Surrogate-model predictions

At the ML-predicted r2SCAN+rVV10 level, the P63/mmc Re (10-10)/P4/nmm SnO (001) interface (remark: this method failed a lab check: work of separation) shows a work of separation (WoS) of 1.4 J m-2.
At the ML-predicted r2SCAN+rVV10 level, the P63/mmc Co (10-10)/P4mm PbTiO3 (100) interface (remark: this method failed a lab check: work of separation) shows a work of separation (WoS) of 1.8 J m-2.